formula & space group & case & theory & HSE06+D4 adsorption energy of oxygen [eV] \\
\hline
Li-Mg-Pd compound LiMg2Pd & C2/m, monoclinic & (0 1 0)-oriented surface & an ML model of the study of adsorption in HSE06+D4 (starting from r2SCAN's structures) & -2.0 \\